At the ML-r²SCAN+rVV10 level, a-SiO₂–P₂O₅–BaO–GeO₂ (57.5 mol% SiO₂, 14.9 mol% P₂O₅, 21.8 mol% BaO, 5.7 mol% GeO₂) (remark: a learned potential made the glass) shows a ΔEf of -2.83 eV atom⁻¹. According to ML-r²SCAN+rVV10, a-Sc₁₄As₂₃Se₆₃ (at.%) (remark: a learned potential made the glass) has a ΔEf of -0.42 eV atom⁻¹. According to ML-r²SCAN+rVV10, a-ZnO–In₂O₃–HfO₂ (63.6 mol% ZnO, 13.6 mol% In₂O₃, 22.7 mol% HfO₂) (remark: a learned potential made the glass) has a ΔEf of -2.14 eV atom⁻¹. At the ML-r²SCAN+rVV10 level, a-Bi₂O₃–Nb₂O₅ (68 mol% Bi₂O₃, 32 mol% Nb₂O₅) (remark: a learned potential made the glass) shows a ΔEf of -1.95 eV atom⁻¹. According to ML-r²SCAN+rVV10, amorphous Hf48Ta34Si10Ni8 oxide (remark: a learned potential made the glass) has a ΔEf of -3.29 eV atom⁻¹. According to ML-r²SCAN+rVV10, a-In₂₀Ge₃₆As₁₄Te₃₀ (at.%) (remark: a learned potential made the glass) has a ΔEf of -0.03 eV atom⁻¹. According to ML-r²SCAN+rVV10, a-ZrO₂–BaO–Lu₂O₃ (57.9 mol% ZrO₂, 32.8 mol% BaO, 9.3 mol% Lu₂O₃) (remark: a learned potential made the glass) has a ΔEf of -3.57 eV atom⁻¹. At the ML-DFT (r2SCAN) level, Fe₆₇Ti₁₀B₆P₁₇ amorphous alloy (at.%) (remark: a learned potential made the glass) shows a ΔEf of -0.18 eV atom⁻¹. According to ML-DFT (r2SCAN), Fe₅₄In₁₅B₂₄P₇ amorphous alloy (at.%) (remark: a learned potential made the glass) has a ΔEf of 0.09 eV atom⁻¹. At the ML-r²SCAN+rVV10 level, amorphous Zr55Te21Na17Ti7 oxide (remark: a learned potential made the glass) shows a ΔEf of -2.89 eV atom⁻¹. According to ML-r²SCAN+rVV10, a-BaO–MgO–GeO₂–HfO₂ (43 mol% BaO, 26 mol% MgO, 23 mol% GeO₂, 8 mol% HfO₂) (remark: a learned potential made the glass) has a ΔEf of -2.83 eV atom⁻¹. According to ML-DFT (r2SCAN), Ta₅₉Zr₂₂P₁₉ amorphous alloy (at.%) (remark: a learned potential made the glass) has a ΔEf of -0.35 eV atom⁻¹.